1. junction between CdS0.25Se0.0625Te0.6875 and Zn0.5Cd0.5Te, (110) orientation, at the in-plane lattice constant of MgTe: ML-HSE06+SOC (remark: this method failed a lab check) conduction band offset Ec(second layer) − Ec(first layer) 0.5 eV
2. amorphous C:H (61 at.% C and 39 at.% H, density 1.914 g/cm³): ML-r²SCAN+rVV10 (remark: a learned potential made the glass) modulus of elasticity in tension 146 GPa
3. LiSm2NbO6 [P6_3mc, No. 186], (11-20) slab, from the bulk band edges: ML-DFT-r2SCAN (remark: 4f levels left out) ionisation energy 5.9 eV
4. Pd2AgBe [P4/mmm, No. 123], (110) slab: ML-DFT-r2SCAN work function 4.6 eV
5. amorphous W14.8Si13.6O71.6: ML-DFT-r2SCAN (remark: a learned potential made the glass) DC dielectric constant 6.7
6. BaLu2Se4 [Pnma, No. 62]: ML-r²SCAN+rVV10 effective mass (holes) 0.7 mₑ
7. CaY4SiPPt10 [P1, No. 1]: ML-r²SCAN+rVV10 K0 151 GPa
8. Fe13V3 [Pm-3m, No. 221]: ML-DFT-r2SCAN predicted VBM–CBM gap 0.0 eV
9. Rb2BiMoO4(PO4) [Ibca, No. 73]: ML-DFT-r2SCAN predicted VBM–CBM gap 4.0 eV
10. Rb2Ca4EuYSb5 [P-1, No. 2]: ML-r²SCAN and r²SCAN+rVV10 static εr 12
11. C28H22CrCl4O6 [P-1, No. 2]: ML-DFT-HSE06 predicted VBM–CBM gap 2.9 eV
12. Ba4Ti3O10 [Fmm2, No. 42], Fe-for-Ti substitution (FeTi): ML-DFT-HSE06 (remark: further charges may be stable) (+/0) CTL above the VBM 0.7 eV
13. FeZn [P2_1/c, No. 14], (10-1) slab: ML-DFT-r2SCAN work function 4.3 eV
14. NiPt9Ga2 [P4/mmm, No. 123], (111) slab: ML-DFT-r2SCAN work function 5.0 eV
15. junction between GaAs and Al0.0625Ga0.9375As0.75P0.25, (110) orientation, at the in-plane lattice constant of InP: ML-HSE06+SOC (remark: this method failed a lab check) conduction band offset Ec(second layer) − Ec(first layer) 0.1 eV
16. crystalline W3La on amorphous ZrO2: ML-DFT-r2SCAN (remark: a learned potential made the glass; this method failed a lab check) gate electrode EWF 3.6 eV
17. Na2In2(HPO4)4·H2O [P-1, No. 2]: ML-DFT-r2SCAN E_form -2.0 eV per atom
18. NaTl3Os4O12 [R-3m, No. 166], (0001) slab: ML-DFT-r2SCAN work function 4.4 eV
19. amorphous Fe37Ta35Nb28 oxide: ML-DFT-r2SCAN (remark: a learned potential made the glass) DC dielectric constant 19
20. GdB6/Si(100) Schottky contact, with Sb segregation: ML-r²SCAN with HSE06 band edges (remark: this method failed a lab check; 4f levels left out) n-type Schottky barrier 0.3 eV
21. Pu2Ga2Ag3H20C3N20 [P-1, No. 2]: ML-r²SCAN+rVV10 effective mass (holes) 6 mₑ
22. amorphous SiO2/HfO2 with an oxide layer of 75% Ge and 25% Y: ML-DFT-r2SCAN (remark: a learned potential made the glass; this method failed a lab check; the HfO2 is largely crystalline) threshold-voltage change (ΔVTH) -0.12 V
23. LaNiPdGa2 [P4/nmm, No. 129]: ML-DFT-r2SCAN K0 107 GPa
24. Ca2AlNO7 [Pmm2, No. 25]: ML-DFT-HSE06 predicted VBM–CBM gap 4.1 eV
25. Rb4BeP2 [R-3m, No. 166]: ML-DFT-r2SCAN ion-clamped dielectric constant (r²SCAN) 4.1
26. junction between AlAs0.875P0.125 and Ge0.96875Sn0.03125, (001) orientation, at the in-plane lattice constant of Ge: ML-HSE06+SOC (remark: this method failed a lab check) valence band offset Ev(first layer) − Ev(second layer) -1.3 eV
27. Ba5Sb4 [Cmce, No. 64], Se-for-Sb substitution (SeSb), growth conditions most conducive to defect formation: ML-r²SCAN+rVV10 with HSE06 band edges (remark: further charges may be stable) formation energy (EF = Eg/2) 0.5 eV
28. YSc3O6 [Ia-3, No. 206], Mg-for-Y substitution (MgY): ML-DFT-HSE06 (remark: further charges may be stable) (0/-) CTL above the VBM 0.7 eV
29. ZnGa2Te4 [I-4, No. 82]: ML-r²SCAN and r²SCAN+rVV10 static εr 11
30. KCe(CO3)(PO4) [P21]: ML-DFT-r2SCAN shear modulus of elasticity 26 GPa
31. BaPdPtAg [R3m]: ML-DFT-r2SCAN K0 74 GPa
32. amorphous Hf64Ni36 oxynitride with 17% N: ML-r²SCAN+rVV10 (remark: a learned potential made the glass) modulus of elasticity in tension 143 GPa